{"formula": "Sr3MgZr2F16", "sg": "R3m, #160", "case": "point defect O_F, in the growth regime where the defect forms most readily", "xc": "ML-r²SCAN with HSE06 band edges", "remark": "further charges may be stable", "formation energy with Fermi level in mid gap [eV]": 1.38}
{"formula": "Na2AgAs", "sg": "Pnma, #62", "case": "point defect Pr_i, in the growth regime where the defect forms most readily", "xc": "ML-r²SCAN with HSE06 band edges", "remark": "further charges may be stable", "formation energy with Fermi level in mid gap [eV]": 3.71}
{"formula": "AlNbO4", "sg": "C2/m", "case": "Mg on Al's site", "xc": "an ML model of the study of a defect (r²SCAN, against HSE06's band edges)", "remark": "further charges may be stable", "defect's formation energy in mid-gap, under the growth that favours it [eV]": 0.93}
{"formula": "Tl3NbO4", "sg": "Pmn21", "case": "Cl on O's site", "xc": "an ML model of the study of a defect (r²SCAN, against HSE06's band edges)", "remark": "further charges may be stable", "defect's formation energy in mid-gap, under the growth that favours it [eV]": 1.23}
{"formula": "ordered Zn0.75Cd0.25SiP2", "sg": "R-3m, #166", "case": "point defect H_i, in the growth regime where the defect forms most readily", "xc": "ML-r²SCAN with HSE06 band edges", "remark": "further charges may be stable", "formation energy with Fermi level in mid gap [eV]": 1.18}
{"formula": "ordered In0.25Ga0.75Ni2AgSe4", "sg": "Pbcn, #60", "case": "point defect V_Ni, in the growth regime where the defect forms most readily", "xc": "ML-r²SCAN with HSE06 band edges", "remark": "further charges may be stable", "formation energy with Fermi level in mid gap [eV]": 0.68}
{"formula": "Ba3P2Se8", "sg": "P21/c, #14", "case": "point defect La_Ba, in the growth regime where the defect forms most readily", "xc": "ML-r²SCAN+rVV10 with HSE06 band edges", "remark": "further charges may be stable", "formation energy with Fermi level in mid gap [eV]": 0.82}
{"formula": "SnZr3O8", "sg": "I-42m", "case": "Cl on O's site, in the growth that favours it most", "xc": "ML-r²SCAN with HSE06 band edges", "remark": "further charges may be stable", "formation energy with Fermi level in mid gap [eV]": 1.90}
{"formula": "SrBe2Sb2", "sg": "P-3m1, #164", "case": "point defect V_Sb, in the growth regime where the defect forms most readily", "xc": "ML-r²SCAN+rVV10 with HSE06 band edges", "remark": "further charges may be stable", "formation energy with Fermi level in mid gap [eV]": 2.83}
{"formula": "ordered Ga0.2Al0.8Sb", "sg": "Imm2, #44", "case": "point defect B_i, in the growth regime where the defect forms most readily", "xc": "ML-r²SCAN+rVV10 with HSE06 band edges", "remark": "further charges may be stable", "formation energy with Fermi level in mid gap [eV]": 3.67}
{"formula": "GaAl2P3", "sg": "Cc, #9", "case": "point defect Sc_Al", "xc": "an ML model of the study of a defect (r²SCAN, against HSE06's band edges)", "remark": "further charges may be stable", "defect's formation energy in mid-gap, under the growth that favours it [eV]": 1.71}
{"formula": "Mg2Hf3O8", "sg": "P4332, #212", "case": "point defect V_Mg, in the growth regime where the defect forms most readily", "xc": "ML-r²SCAN with HSE06 band edges", "remark": "further charges may be stable", "formation energy with Fermi level in mid gap [eV]": 1.71}
{"formula": "Zn3Be3Se4S2", "sg": "I-42d, #122", "case": "point defect Na_i, in the growth regime where the defect forms most readily", "xc": "ML-r²SCAN with HSE06 band edges", "remark": "further charges may be stable", "formation energy with Fermi level in mid gap [eV]": 2.02}
{"formula": "MgAl2GeN4", "sg": "I-42m, #121", "case": "point defect Pd_i", "xc": "an ML model of the study of a defect (r²SCAN, against HSE06's band edges, with one trapped carrier's self-interaction removed)", "remark": "further charges may be stable", "defect's formation energy in mid-gap, under the growth that favours it [eV]": 6.69}
{"formula": "BaIn2O4", "sg": "P21/m", "case": "K on Ba's site, in the growth that favours it most", "xc": "ML-r²SCAN with HSE06 band edges", "remark": "further charges may be stable", "formation energy with Fermi level in mid gap [eV]": 0.49}
{"formula": "HfS3", "sg": "P21/c, #14", "case": "point defect V_S, in the growth regime where the defect forms most readily", "xc": "ML-r²SCAN+rVV10 with HSE06 band edges", "remark": "further charges may be stable", "formation energy with Fermi level in mid gap [eV]": 0.35}
{"formula": "SrMg2S3", "sg": "P-3m1, #164", "case": "point defect Ag_S, in the growth regime where the defect forms most readily", "xc": "ML-r²SCAN with HSE06 band edges", "remark": "further charges may be stable", "formation energy with Fermi level in mid gap [eV]": 1.72}
{"formula": "AgCuZnSnSe4", "sg": "I-4, #82", "case": "point defect Al_Sn, in the growth regime where the defect forms most readily", "xc": "ML-r²SCAN+rVV10 with HSE06 band edges", "remark": "further charges may be stable", "formation energy with Fermi level in mid gap [eV]": 0.37}
{"formula": "Y3EuO6", "sg": "Ia-3", "case": "Zr on Y's site, in the growth that favours it most", "xc": "ML-r²SCAN with HSE06 band edges", "remark": "further charges may be stable", "formation energy with Fermi level in mid gap [eV]": -1.18}
{"formula": "C19H17NO2", "sg": "P-1, #2", "case": "point defect O_i, in the growth regime where the defect forms most readily", "xc": "ML-r²SCAN with HSE06 band edges", "remark": "further charges may be stable", "formation energy with Fermi level in mid gap [eV]": 1.57}
{"formula": "MgSb2Se4", "sg": "Pnma, #62", "case": "point defect Sb_Mg, in the growth regime where the defect forms most readily", "xc": "ML-r²SCAN with HSE06 band edges", "remark": "further charges may be stable", "formation energy with Fermi level in mid gap [eV]": 0.26}
{"formula": "HgBe2Te3", "sg": "I-4m2, #119", "case": "point defect H_i", "xc": "an ML model of the study of a defect (r²SCAN+rVV10, against HSE06's band edges)", "remark": "further charges may be stable", "defect's formation energy in mid-gap, under the growth that favours it [eV]": 1.66}
{"formula": "AgIn2PSe2", "sg": "I-4m2, #119", "case": "point defect Zn_In, in the growth regime where the defect forms most readily", "xc": "ML-r²SCAN+rVV10 with HSE06 band edges", "remark": "further charges may be stable", "formation energy with Fermi level in mid gap [eV]": 0.84}
{"formula": "Sn2O(SO4)", "sg": "P-421c, #114", "case": "point defect H_i, in the growth regime where the defect forms most readily", "xc": "ML-r²SCAN with HSE06 band edges", "remark": "further charges may be stable", "formation energy with Fermi level in mid gap [eV]": 1.45}
{"formula": "Ge", "sg": "Fd-3m", "case": "interstitial Na, in the growth that favours it most", "xc": "ML-r²SCAN with HSE06 band edges", "remark": "further charges may be stable", "formation energy with Fermi level in mid gap [eV]": 1.48}
{"formula": "CuZnSeBr", "sg": "R3m, #160", "case": "point defect Ga_i", "xc": "an ML model of the study of a defect (r²SCAN+rVV10, against HSE06's band edges)", "remark": "further charges may be stable", "defect's formation energy in mid-gap, under the growth that favours it [eV]": 3.05}
{"formula": "Ag2HgGeTe2S2", "sg": "C2, #5", "case": "point defect H_i", "xc": "an ML model of the study of a defect (r²SCAN+rVV10, against HSE06's band edges)", "remark": "further charges may be stable", "defect's formation energy in mid-gap, under the growth that favours it [eV]": 1.00}
{"formula": "AgGeSbO5", "sg": "C2/c", "case": "Nb on Sb's site, in the growth that favours it most", "xc": "ML-r²SCAN with HSE06 band edges", "remark": "further charges may be stable", "formation energy with Fermi level in mid gap [eV]": 0.74}
{"formula": "Bi2SiO5", "sg": "Cmc21, #36", "case": "point defect Nb_Bi", "xc": "an ML model of the study of a defect (r²SCAN, against HSE06's band edges)", "remark": "further charges may be stable", "defect's formation energy in mid-gap, under the growth that favours it [eV]": 1.74}
{"formula": "Mg3AsN", "sg": "I4/mcm, #140", "case": "point defect Pt_Mg", "xc": "an ML model of the study of a defect (r²SCAN, against HSE06's band edges)", "remark": "further charges may be stable", "defect's formation energy in mid-gap, under the growth that favours it [eV]": 2.87}
{"formula": "NbV4Ag3Se22", "sg": "I212121, #24", "case": "point defect v_Ag, in the growth regime where the defect forms most readily", "xc": "ML-r²SCAN+rVV10 with HSE06 band edges", "remark": "further charges may be stable", "formation energy with Fermi level in mid gap [eV]": 0.30}
{"formula": "Ba3TaAs3O", "sg": "Pnma, #62", "case": "point defect Ag_Ba", "xc": "an ML model of the study of a defect (r²SCAN+rVV10, against HSE06's band edges, with one trapped carrier's self-interaction removed)", "remark": "further charges may be stable", "defect's formation energy in mid-gap, under the growth that favours it [eV]": 1.68}